Neural-network predictions for materials that may not exist (not simulated directly).

ML-r2SCAN run on Na3InF6 (P21/c) finished: formation energy = -2.97 eV per atom
ML-r2SCAN run on tetragonal Ru2NbSc (P4/mmm) finished: formation energy = -0.60 eV per atom
ML-r2SCAN run on tetragonal La2PtPd3Si4 (P-4m2) finished: formation energy = -0.98 eV per atom
ML-r2SCAN run on trigonal Co4Ge4Mo5Ir3 (P321) finished: formation energy = -0.11 eV per atom
ML-r2SCAN run on tetragonal Ti6Ga2C (I4/mmm) finished: formation energy = -0.53 eV per atom
ML-r²SCAN+U+rVV10 run on SrPb2MgBr8 (Pc) finished: formation energy = -1.52 eV per atom
ML-r2SCAN run on Eu2Ge2O7 (Pnma) finished: formation energy = -2.51 eV per atom
ML-r²SCAN+rVV10 run on rhombohedral Sn3W(PO4)6 (R3) finished: formation energy = -2.28 eV per atom
ML-r2SCAN run on monoclinic Ti2Nb3Cu2 (C2/m) finished: formation energy = 0.00 eV per atom
ML-r²SCAN+U run on triclinic Ba4MoW3O16 (P1) finished: formation energy = -2.81 eV per atom
ML-HSE06 run on rhombohedral RbTaO3 (R-3) finished: formation energy = -2.69 eV per atom
ML-r²SCAN+rVV10 run on tetragonal Mg2TeO (I-42d) finished: formation energy = -1.79 eV per atom